Al<sub>0.625</sub>Ga<sub>0.375</sub>As<sub>0.4375</sub>P<sub>0.5625</sub>/In<sub>0.625</sub>Al<sub>0.375</sub>As<sub>0.1875</sub>P<sub>0.8125</sub> interface, strained to GaAs<sub>0.875</sub>Sb<sub>0.125</sub> (001) by ML-HSE06 + spin-orbit coupling (remark: this method failed a lab check) => electron barrier from the first layer into the second 0.24 eV
Al<sub>0.8125</sub>In<sub>0.1875</sub>Sb/Al<sub>0.25</sub>In<sub>0.75</sub>As interface, strained to GaSb (110) by ML-HSE06 + spin-orbit coupling (remark: this method failed a lab check) => electron barrier from the first layer into the second -1.12 eV
Cd<sub>0.875</sub>Hg<sub>0.125</sub>Te/Hg<sub>0.375</sub>Cd<sub>0.625</sub>Se<sub>0.5625</sub>Te<sub>0.4375</sub> interface, strained to CdTe (001) by ML-HSE06 + spin-orbit coupling (remark: this method failed a lab check) => electron barrier from the first layer into the second -0.66 eV
In<sub>0.625</sub>Al<sub>0.375</sub>As<sub>0.6875</sub>Sb<sub>0.3125</sub>/GaSb interface, strained to InP (110) by ML-HSE06 + spin-orbit coupling (remark: this method failed a lab check) => electron barrier from the first layer into the second 0.23 eV